Estimated by a model fitted to DFT

zinc-blende GaSb, substitutional Si on the Sb site as a nearest neighbour of Cu on the Ga sublattice by ML-predicted HSE06 (remark: shallow levels aren't counted) => transition level above valence band (-1/-2) 0.35 eV
zinc-blende GaAs, In_Ga-Cr_i complex by ML-HSE06 (remark: shallow levels aren't counted) => ε(+2/+1) above the valence band maximum 0.11 eV
β-Ga2O3, nearest-neighbour configuration of Ca substituting for Ga and W on the Ga sublattice by estimated HSE06 (remark: shallow levels aren't counted) => ε(+2/+1) referenced to the valence band edge 2.21 eV
germanium, Te atom occupying a Ge site beside Au replacing a Ge atom by estimated HSE06 (remark: shallow levels aren't counted) => transition level above valence band (0/-1) 0.64 eV
cubic ZnTe, first-neighbour pair formed by a single Fe atom replacing Zn and Cl substituting for Te by ML-estimated HSE06 (remark: shallow levels aren't counted) => energy of the +1/-1 transition above the valence band top 1.72 eV
β-Si3N4 (P63/m), B on Si's site next to interstitial vanadium (V, which isn't a vacancy) by ML-HSE06 (remark: shallow levels aren't counted) => transition level above valence band (-1/-2) 5.53 eV
α-Al2O3 (R-3c), nearest-neighbor pair of interstitial Cu and Fe substituting for Al by ML-estimated HSE06 (remark: shallow levels aren't counted) => ε(+1/0) referenced to the valence band edge 3.68 eV
sinoite (Si2N2O), complex of Mg at a Si site and a V_O vacancy by ML-estimated HSE06 (remark: shallow levels aren't counted) => transition level above valence band (+2/+1) 0.23 eV
2H-MoS2 (#194), Ba-on-Mo substitution paired with a vanadium interstitial defect by estimated hybrid DFT (HSE06) (remark: shallow levels aren't counted) => ε(0/-) − Ev 1.42 eV
B1 MgO, Na on the Mg sublattice paired with a single S atom replacing O at nearest-neighbour distance by ML-estimated HSE06 (remark: shallow levels aren't counted) => ε(+5/+3) − E_V 0.01 eV
wurtzite AlN, H_i interstitial beside a Be_i interstitial by ML-HSE06 (remark: shallow levels aren't counted) => thermodynamic charge transition level (+1/-1) from the valence band 4.77 eV
c-In2O3, Hf on In's site next to a vacancy of In by ML-predicted HSE06 (remark: shallow levels aren't counted) => +1/-2 charge-state transition energy above the VBM 1.74 eV
m-ZrO2, interstitial Co atom with an extra H atom between lattice sites as its nearest neighbour by surrogate HSE06 (remark: shallow levels aren't counted) => thermodynamic charge transition level (+4/+3) from the valence band 1.06 eV
4H-SiC, B_Si-N_Si pair by ML-predicted HSE06 (remark: shallow levels aren't counted) => transition level above valence band (0/-1) 2.42 eV
A-type La2O3, Ga on the La site next to a Co interstitial by surrogate HSE06 (remark: shallow levels aren't counted) => thermodynamic charge transition level (+1/0) from the valence band 4.01 eV
rutile (titanium dioxide), Al dopant on a Ti site adjacent to an interstitial vanadium atom by ML-estimated hybrid DFT (HSE06) (remark: shallow levels aren't counted) => acceptor ionization energy (0/−) 3.05 eV
monoclinic HfO2, nearest-neighbor pair of a Cu interstitial and F replacing an O atom by ML-HSE06 (remark: shallow levels aren't counted) => ε(+2/0) above the valence band maximum 4.49 eV
wurtzite GaN, Zr_Ga-Be_i complex by ML-predicted HSE06 (remark: shallow levels aren't counted) => +3/+1 thermodynamic level (from VBM) 2.81 eV
argutite (GeO2), Al_Ge-Cu_Ge complex by ML-predicted HSE06 (remark: shallow levels aren't counted) => location of ε(0/-1) above the valence band edge 0.75 eV
c-Si, nearest-neighbor pair of a N_i interstitial and an extra, interstitial Cu atom by ML-HSE06 (remark: shallow levels aren't counted) => ε(+2/+1) above the valence band maximum 0.01 eV
cubic CeO2, one F atom in an interstitial position directly beside a single Hf atom replacing Ce by surrogate HSE06 (remark: shallow levels aren't counted) => +1/0 thermodynamic level (from VBM) 0.89 eV
α-quartz SiO2, Cu_i interstitial beside N substituting for O by ML-predicted HSE06 (remark: shallow levels aren't counted) => transition level above valence band (0/-2) 6.98 eV
C (Fd-3m), Al on C's site next to vanadium (V, which isn't a vacancy) on C's site by ML-HSE (remark: shallow levels aren't counted) => (2+/1+) thermodynamic transition level above the valence band edge 0.47 eV
2H-WS2 (P63/mmc), P at a site normally held by S in the first coordination shell of one P atom in place of a host S atom by ML-HSE06 (remark: shallow levels aren't counted) => thermodynamic -1/-2 level above the valence band 0.61 eV